PtNi₃In₄ (P4/mmm) | ML-r2SCAN meta-GGA | sunlight absorbed by an opaque piece 39.1 %
Mn₂In₂Co₂BiPd₃O₁₄ (P1) | ML-r2SCAN+U | sunlight absorbed by an opaque piece 75.6 %